Machine-learning estimates, not calculations

Crystal	Theory	Remark	W<sub>sep</sub> [J/m²]
tetragonal Ti<sub>5</sub>Te<sub>4</sub>(110)/cubic LaSn<sub>3</sub>(110) junction	ML-predicted r2SCAN+rVV10	-	0.77
anti-ThCr2Si2-type Gd<sub>2</sub>BiO<sub>2</sub>(101)/1T-PtTe<sub>2</sub>(0001) junction	ML-predicted r2SCAN+rVV10	-	0.77
face-centered cubic Al(100)/CaF2-type NiSi<sub>2</sub>(111) junction	ML-predicted r2SCAN+rVV10	-	1.72
R-3m KErS2(0001) on P63mc ZnS(0001)A	ML-predicted r2SCAN+rVV10	-	0.38
P63/mmc Mg(10-11) on P63/mmc AlTi4N3(0001)	ML-predicted r2SCAN+rVV10	-	2.77
hexagonal Nd(0001)/cubic LaPd<sub>3</sub>(111) junction	ML-predicted r2SCAN+rVV10	-	2.45
Fm-3m ZrC(100) on P-62m SrP(10-10)	ML-predicted r2SCAN+rVV10	this method failed a lab check: work of separation	1.24
orthorhombic Nb<sub>2</sub>C(100)/ε-Cu<sub>15</sub>Si<sub>4</sub>(100) junction	ML-predicted r2SCAN+rVV10	-	3.68
P-62m TaN(10-11) on R-3c Ti2O3(01-12)	ML-predicted r2SCAN+rVV10	-	2.2
hexagonal Ti(10-10)/scheelite ZrGeO<sub>4</sub>(001) junction	ML-predicted r2SCAN+rVV10	this method failed a lab check: work of separation	3.19
AlB2-type ThNi<sub>2</sub>(10-11)/cubic antiperovskite Sr<sub>3</sub>BiN(100) junction	ML-predicted r2SCAN+rVV10	this method failed a lab check: work of separation	1.41
orthorhombic Nb<sub>2</sub>C(100)/fcc Cu(111) junction	ML-predicted r2SCAN+rVV10	-	3.17
Re(0001) on LaGaO3(120) (orthorhombic perovskite structure)	ML-predicted r2SCAN+rVV10	this method failed a lab check: a work of adhesion's change between two substrates	1.66
tetragonal AlGaAs<sub>2</sub>(112) [zincblende (110)]/orthorhombic Bi<sub>2</sub>TeO<sub>5</sub>(100) junction	ML-predicted r2SCAN+rVV10	-	0.59
P63/mmc Ti2InN(0001) on P-31m Ta2N(0001)	ML-predicted r2SCAN+rVV10	-	6.43
hexagonal TiSe(10-10)/cubic Li<sub>2</sub>S(111) junction	ML-predicted r2SCAN+rVV10	this method failed a lab check: work of separation	0.28
cubic FeCo(110)/tetragonal Cu<sub>2</sub>ZnSiTe<sub>4</sub>(110) junction	ML-predicted r2SCAN+rVV10	this method failed a lab check: work of separation	1.78
tetragonal Zr<sub>9</sub>S<sub>2</sub>(001)/tetragonal Y<sub>2</sub>Ge<sub>2</sub>O<sub>7</sub>(001) junction	ML-predicted r2SCAN+rVV10	this method failed a lab check: work of separation	1.69
tetragonal Zr<sub>3</sub>Te(110)/orthorhombic Cu<sub>3</sub>Sn(021) junction	ML-predicted r2SCAN+rVV10	-	3.27
α-B<sub>6</sub>O(0001)/tetragonal MgH<sub>2</sub>(101) junction	ML-predicted r2SCAN+rVV10	-	3.18
B1 HoS(100)/orthorhombic YGe<sub>3</sub>(010) junction	ML-predicted r2SCAN+rVV10	-	2.3
tetragonal Mo<sub>5</sub>Si<sub>3</sub>(110)/hexagonal Na<sub>3</sub>P(0001) junction	ML-predicted r2SCAN+rVV10	this method failed a lab check: work of separation	1.22
P63/mcm Sc5Ge3(0001) on F-43m GaAs(111)B	ML-predicted r2SCAN+rVV10	this method failed a lab check: work of separation	2.47
Pm-3m NiAl(111) on Fm-3m Co2MnSi(111)	ML-predicted r2SCAN+rVV10	-	5.59